Task: estimate the ML-r²SCAN with HSE06 band edges result for N on the O site in Bi6ZnO7(PO4)2 [#5] (remark: further charges may be stable).
Answer: (+1/0) defect level above the top of the valence band 0.43 eV